A fitted model's guesses for known or invented materials (not simulated directly):

## FeMn₂ [I4/mcm, No. 140]
ML-r²SCAN results
mean linear thermal expansion at 300 K: 14.9 ppm/K

## CuTmTe₂ [P3m1, No. 156]
ML-r2SCAN+rVV10 results
mean linear thermal expansion at 300 K: 11.4 ppm/K

## Zn₂Tb₁₀Ca₃Sr₅O₂₅ [P2₁, No. 4]
ML-r2SCAN, quasi-harmonic to first order results
mean linear thermal expansion at 300 K by r2SCAN: 9.7 10⁻⁶/K

## TiVPbC [P-3m1]
ML-r²SCAN results
mean linear thermal expansion at 300 K: 9.3 ppm/K

## CdCu₂SiSe₄ [I4̄2m, No. 121]
ML-r2SCAN+rVV10, quasi-harmonic to first order results
mean linear thermal expansion at 300 K by r2SCAN: 8.7 10⁻⁶/K

## ordered YGa₀.₅Al₂.₅ [Amm2, No. 38]
ML-r2SCAN, quasi-harmonic to first order results
mean linear thermal expansion at 300 K by r2SCAN: 13.7 10⁻⁶/K

## Al₂Cu₅C₃ [R3̄m, No. 166]
ML-r²SCAN results
mean linear thermal expansion at 300 K: 11.1 ppm/K

## ZnCdSeS [P3m1, No. 156]
ML-r²SCAN results
mean linear thermal expansion at 300 K: 6.0 ppm/K

## Ca3Ga2As4 [C2/c]
ML-r2SCAN+rVV10, quasi-harmonic to first order results
mean linear thermal expansion at 300 K by r2SCAN: 13.2 10⁻⁶/K

## Bi₂Ni₉Co₂Mn₂Hf₂As [P6̄m2, No. 187]
ML-r2SCAN, quasi-harmonic to first order results
mean linear thermal expansion at 300 K by r2SCAN: 13.0 10⁻⁶/K

## CdPo [F4̄3m, No. 216]
ML-r²SCAN results
mean linear thermal expansion at 300 K: 5.2 ppm/K

## MgNa₆O₄ [P6₃mc, No. 186]
ML-r2SCAN, quasi-harmonic to first order results
mean linear thermal expansion at 300 K by r2SCAN: 20.5 10⁻⁶/K

## NbIn [P4/mmm]
ML-r²SCAN results
mean linear thermal expansion at 300 K: 9.9 ppm/K

## Pb₂Ge [Pnnm, No. 58]
ML-r2SCAN, quasi-harmonic to first order results
mean linear thermal expansion at 300 K by r2SCAN: 16.7 10⁻⁶/K

## SrRbBO₃ [P6₃/mmc, No. 194]
ML-r2SCAN+rVV10, quasi-harmonic to first order results
mean linear thermal expansion at 300 K by r2SCAN: 14.5 10⁻⁶/K

## Rb₂Y₃Ag₂As₂Pd₇ [F4̄3m, No. 216]
ML-r²SCAN results
mean linear thermal expansion at 300 K: 17.2 ppm/K

## Cl₃In [Pm3̄n, No. 223]
ML-r2SCAN, quasi-harmonic to first order results
mean linear thermal expansion at 300 K by r2SCAN: 26.2 10⁻⁶/K

## Cu₂UCaBa₂S₈ [Cmcm, No. 63]
ML-r2SCAN+rVV10, quasi-harmonic to first order results
mean linear thermal expansion at 300 K by r2SCAN: 14.9 10⁻⁶/K

## UCoRbS₃ [Cmcm, No. 63]
ML-r2SCAN+rVV10, quasi-harmonic to first order results
mean linear thermal expansion at 300 K by r2SCAN: 17.0 10⁻⁶/K

## Ti₃LiO₆ [C2/m, No. 12]
ML-r²SCAN results
mean linear thermal expansion at 300 K: 10.1 ppm/K

## NbAg₂₄Sb₇S₃₂ [Cm, No. 8]
ML-r2SCAN+rVV10 results
mean linear thermal expansion at 300 K: 8.7 ppm/K

## Au₃Tb₃Si₄ [I4̄3d, No. 220]
ML-r2SCAN, quasi-harmonic to first order results
mean linear thermal expansion at 300 K by r2SCAN: 12.2 10⁻⁶/K

## VRb₃Se₄ [Pnma, No. 62]
ML-r2SCAN+rVV10, quasi-harmonic to first order results
mean linear thermal expansion at 300 K by r2SCAN: 27.9 10⁻⁶/K

## InAg₅Ba₆ [Immm, No. 71]
ML-r²SCAN results
mean linear thermal expansion at 300 K: 20.5 ppm/K